Q: What does ML-DFT-r2SCAN give for Ir<sub>3</sub>O (space group R-3c, #167)?
A: The smallest principal Drude plasma energy ħω_p is 3.71 eV.